Estimates, from a fitted model

ML-estimated Debye temperature [K]:
CdAlAsS, 284
NbNiAg, 319
ReInSr$_{2}$O$_{6}$, 401
CeSi2CoGa4, 348
Ga$_{2}$Ag$_{2}$Ba, 194
Ni$_{7}$Hf$_{3}$, 335
Re$_{2.7}$BW$_{0.3}$ (Cmcm), 389
Cu8GeTe6, 211
Sn$_{1.97}$Sb$_{10.03}$Pd$_{4}$, 203
Nb3Fe (Pm-3n), 388
BiPTe, 170
Gd$_{0.8}$Ho$_{0.2}$, 175
Zn$_{2}$Ag$_{3}$AsS$_{6}$, 252
GdHfSb, 213
MoDySi$_{4}$, 500
CdSiPb$_{2}$, 125
BaZn3Ru4O12, 453
RbP$_{4}$S$_{2}$O$_{16}$, 355
HfV2P4, 492
SrAs$_{0.15}$C$_{5.85}$, 466
Sn3Sr, 196
K$_{2}$BaSiS$_{4}$, 229
Er$_{2}$Bi, 190
NdBiSSeO, 217
FeMnP0.5Si0.5, 490
Ga$_{2}$Mg$_{6}$S$_{10}$, 361
tristrontium dibismuthide, 164
FeCrSrAs$_{2}$, 252
FePCu$_{2}$, 334
Cu$_{2}$CaSb$_{2}$, 234
YFe$_{0.25}$SiPt$_{0.75}$, 319
Ag$_{2}$Bi, 162